{"compound": "Hf2MgZn3", "space_group": "P63/mmc", "method": "ML-r²SCAN", "DOS at E_F with SOC [per eV per atom]": 0.54}